Rough figures, taken from calculations and perturbed at random

We ran approximate r2SCAN on interstitial vanadium diffusion in rutile GeO2 [No. 136] (triply positive, unpaired electrons: 2) and found that its migration barrier (along [0 0 1]) is 0.75 eV.
We ran approximate r2SCAN on interstitial hafnium (Hf_i) diffusion in ordered zinc-blende Si0.5Ge0.5 [No. 216] (singly positive, unpaired electrons: 3) (remark: If the spin changes on the way, to 1 unpaired electrons, the barrier in r2SCAN could be as low as 1.88 eV; If the spin changes on the way, to 1 unpaired electrons, the barrier in HSE06 could be as low as 1.95 eV) and found that its migration barrier (in all three dimensions) is 2.25 eV.